All values below are estimates from a machine-learned model of what the named method would give, not calculations or measurements. Some random noise has been added.

With the ML-estimated HSE06 functional, the binding energy of the complex for neutral defects (> 0 is attractive) for Si on S's site next to interstitial Ru in 2H-WS2 (P63/mmc) works out to 2.6 eV.
The short answer is that the ML-estimated HSE06 association energy (positive means attraction) for neutral defects for a ruthenium–scandium defect pair (Ru_La–Scᵢ) in A-lanthanum sesquioxide is 3.8 eV.
For a system consisting of an overlayer of Ti(0001) on Sr-terminated orthorhombic perovskite-type SrHfO₃(010) with 1.0e15 atoms/cm² of sulfur at the buried interface (remark: not checked against measurements), the ML-estimated r2SCAN relaxed work of adhesion is about 0.8 J/m².
The table lists the ML-estimated HSE06 binding energy Eb for neutral defects (energy cost of separating the pair) for P on Si's site next to S on Ge's site in zinc-blende SiGe (F-43m, an ordered alloy) as 1.43 eV.
Within the ML-estimated r2SCAN approximation, the best-site segregation energy (interface minus semiconductor interior) for interstitial niobium at the Ge(111) face beneath a layer of MoSi₂ (remark: an idealized interface) takes the value -3.0 eV.
We consider the vanadium interstitial at the buried interface of MoN-covered Si(110) (remark: an idealized interface), for which the ML-estimated r2SCAN solute segregation energy (energy with the dopant at its preferred interface site less that with it in the semiconductor) is -1.7 eV.
With the ML-estimated r2SCAN functional, the energy of segregation (dopant at the optimal interface site minus dopant in the semiconductor) for silicon at a site normally held by Ge placed at the ZrSi-on-Ge(111) interface (remark: an idealized interface) works out to -0.1 eV.
The ML-estimated r2SCAN+rVV10 prediction for the relaxed separation work of TiO₂(100) (rutile type) covered first with chromium at an areal density of 2.5 nm^-2 and then with Cr(110) (remark: this method failed a lab check: a work of adhesion's change between two substrates) is 1.50 J/m².
Our ML-estimated HSE06 estimate of the vacancy-dopant cluster binding energy (amount by which the neutral cluster lies below all its isolated neutral parts) for the SiAs3V cluster in diamond-cubic Ge (Fd3̄m) is 4.48 eV.
The ML-estimated HSE06 number for the incremental interstitial binding energy of a cluster of one N substituted next to a vacancy in diamond-cubic germanium (#227) after capturing an interstitial vanadium atom (remark: all defects neutral) is about 4.49 eV.
Q: What is the ML-estimated HSE06 binding energy (positive if they attract) (between neutral defects) for a Zn substitutional complexed with the F interstitial in diamond cubic Si? A: about 1.58 eV.
Entry for a single Al4V defect in diamond-cubic Ge (Fd-3m) with a single copper interstitial attached: ML-estimated HSE06 trap binding energy (last interstitial only, all species neutral, positive if trapped) = 1.97 eV.
The interfacial segregation energy for tellurium at a site normally held by Si at the interface of a-Nb₀.₉Ti₀.₁O₂.₄₅ on SiGe(001) (remark: an idealized interface; a learned potential made the glass), according to ML-estimated r2SCAN, is -2.4 eV.
The ML-estimated HSE06 data give the binding energy (positive if they attract) (between neutral defects) for S on O's site next to interstitial H in bixbyite In2O3 (Ia-3) as 0.3 eV.
Method: ML-estimated r2SCAN; property: relaxed work of separation; structure: an overlayer of W(110) on molybdenum disilicide-type WSi₂(101) with carbon at a dose of 1.2e15 cm^-2 at the buried interface (remark: not checked against measurements); value: about 2.40 J/m².
